# A fitted model's guesses for possibly hypothetical materials

Calculations on an a-Be$_{0.9}$Ge$_{0.1}$O$_{1.1}$/GaN gate stack with ML-r2SCAN with hybrid band edges (remark: a learned potential made the glass; this method failed a lab check) yield an electron barrier of 2.59 eV.

Calculations on monoclinic AlMg$_{3}$PdNbO$_{4}$(TiO$_{4}$)$_{2}$ [C2/c] with ML-r2SCAN+rVV10 yield a shear modulus of 72 GPa.

Calculations on monoclinic La$_{9}$C$_{56}$ [C2/m] with ML-r2SCAN yield a plasma frequency of 3.59 eV.

Calculations on a-Si$_{22}$Zr$_{11.3}$O$_{66.7}$ with ML-r2SCAN+rVV10 (remark: a learned potential made the glass) yield a density of 3.18 g/cm³.

Calculations on cubic Ir(110) deposited on cubic BAs(100) with ML-r2SCAN+rVV10 with HSE06 band edges (remark: this method failed a lab check) yield an electron barrier of 1.41 eV.

With ML-r2SCAN, quasi-harmonic to first order, we obtain for cubic Y$_{7}$Ge$_{7}$Te$_{2}$Pt$_{10}$ [Pm-3m] a mean linear thermal expansion at 300 K by r2SCAN of 11.3 10⁻⁶/K.

With ML-r2SCAN+rVV10, we obtain for the (11-20) surface of Zn4SO3 [P3m1] an ionization energy of 6.10 eV.

Calculations on CrB on AlN(000-1) with ML-r2SCAN with HSE06 band edges (remark: this method failed a lab check) yield an electron barrier of 2.34 eV.

With ML-r2SCAN, we obtain for a-Si–Al–Ta–O–N (20.7 at.% Si, 7.9 at.% Al, 5.9 at.% Ta, 61 at.% O and 4.6 at.% N) (remark: a learned potential made the glass) an estimated gap with tail states of 3.24 eV.

Calculations on monoclinic C$_{10}$H$_{4}$F$_{4}$N$_{2}$O$_{2}$ [C2/c] with ML-r2SCAN+rVV10 yield a formation energy of -0.48 eV/atom.

Calculations on rhombohedral ordered MnFe$_{2}$Ge$_{0.25}$Si$_{0.75}$ [R-3m] with ML-r2SCAN yield a plasma frequency of 2.08 eV.

Calculations on monoclinic Ga$_{3}$Cu$_{3}$Te$_{3}$SeS$_{2}$ [P2$_{1}$/c] with ML-HSEsol yield an electronic permittivity of 8.3.

With ML-r2SCAN+rVV10, we obtain for glassy (SiO2)0.72(ZnO)0.15(GeO2)0.13 (remark: a learned potential made the glass) a Young's modulus of 60 GPa.

Calculations on a-Si$_{24.6}$B$_{5.3}$Al$_{5.3}$O$_{64.9}$ with ML-r2SCAN+rVV10 (remark: a learned potential made the glass) yield a density of 2.21 g/cm³.

With ML-r2SCAN with HSE06 band edges, we obtain for InGaP$_{2}$(001) covered by V$_{2}$B$_{3}$ (remark: this method failed a lab check) an electron barrier of 0.81 eV.

Calculations on a potassium self-interstitial (K$_{i}$) in monoclinic K$_{4}$FeTe$_{3}$ [Cc] with ML-r2SCAN with HSE06 band edges (remark: further charges may be stable) yield a transition level above valence band (+1/0) of 1.97 eV.

Calculations on monoclinic CsPd$_{2}$Bi$_{2}$ [C2/m] with ML-r2SCAN (remark: without LO-TO splitting) yield a highest zone-center phonon frequency of 167 cm-1.

With ML-r2SCAN, we obtain for tetragonal UCu$_{2}$Sb [I4/mmm] a formation energy of -0.23 eV/atom.

Calculations on La10Si3Sb3 [P-62m] with ML-r2SCAN, quasi-harmonic to first order yield a mean linear thermal expansion at 300 K by r2SCAN of 10.9 10⁻⁶/K.

Calculations on NbFeRuGe [F-43m] with ML-r2SCAN yield an estimated band gap of 0.00 eV.

Calculations on CsAgAl3SbTe4 [Pmm2] with ML-optB86b-vdW yield an estimated band gap of 0.68 eV.

With ML-r2SCAN+rVV10, we obtain for amorphous Zn43Al33In24 oxide (remark: a learned potential made the glass) a Young's modulus of 107 GPa.

Calculations on Pd on Si's site in CdZnSi2P4 [I-4] with ML-HSE06 (remark: further charges may be stable) yield a transition level above valence band (0/-1) of 1.02 eV.

Calculations on the tetragonal Mg$_{4}$IrPt$_{3}$(213) surface [P4/mmm] with ML-r2SCAN yield a work function of 4.14 eV.